ML-r2SCAN predicts that S in Au at 650 K has a grain boundary segregation free energy of -0.66 eV.

ML-r2SCAN predicts that Si in hcp Co at 600 K has a grain boundary segregation free energy of -0.26 eV.

ML-r2SCAN predicts that In in Ag at 550 K has a grain boundary segregation free energy of -0.13 eV.

ML-r2SCAN gives H dissolved in Cu at 750 K a grain boundary segregation free energy of -0.20 eV.

ML-r2SCAN predicts that Li in Ir at 750 K has a grain boundary segregation free energy of -0.35 eV.

ML-r2SCAN gives Be dissolved in Ni at 550 K a grain boundary segregation free energy of -0.39 eV.

ML-r2SCAN predicts that Zn dissolved in Pt at 900 K has a grain boundary segregation free energy of 0.02 eV.

ML-r2SCAN predicts that Nb in hcp Co at 550 K has a grain boundary segregation free energy of -0.49 eV.

ML-r2SCAN predicts that C dissolved in Co (hcp) at 450 K has a grain boundary segregation free energy of -0.57 eV.

ML-r2SCAN predicts that Zr dissolved in Al at 900 K has a grain boundary segregation free energy of -0.42 eV.

ML-r2SCAN gives Y in hcp Co at 650 K a grain boundary segregation free energy of -1.37 eV.

ML-r2SCAN predicts that Sn dissolved in Ag at 900 K has a grain boundary segregation free energy of -0.13 eV.

ML-r2SCAN predicts that Ge dissolved in Cu at 900 K has a grain boundary segregation free energy of -0.37 eV.

ML-r2SCAN predicts that Ba in Ti at 600 K has a grain boundary segregation free energy of -0.61 eV.

ML-r2SCAN gives Ga dissolved in Al at 800 K a grain boundary segregation free energy of -0.24 eV.

ML-r2SCAN predicts that Ir in Al at 650 K has a grain boundary segregation free energy of -0.63 eV.

ML-r2SCAN predicts that I in Pt at 750 K has a grain boundary segregation free energy of -0.99 eV.

ML-r2SCAN predicts that Te in Al at 550 K has a grain boundary segregation free energy of -1.09 eV.

ML-r2SCAN predicts that Pd dissolved in W at 450 K has a grain boundary segregation free energy of -1.52 eV.

ML-r2SCAN gives Ru dissolved in Pd at 850 K a grain boundary segregation free energy of -0.16 eV.

ML-r2SCAN gives La dissolved in Al at 800 K a grain boundary segregation free energy of -1.79 eV.

ML-r2SCAN gives P in Cu at 600 K a grain boundary segregation free energy of -0.86 eV.

ML-r2SCAN gives H in Al at 500 K a grain boundary segregation free energy of -0.20 eV.

ML-r2SCAN gives La in Mo at 400 K a grain boundary segregation free energy of -2.13 eV.